NaVO3 (space group R-3) by ML-r²SCAN+rVV10 -> bulk modulus B0 100 GPa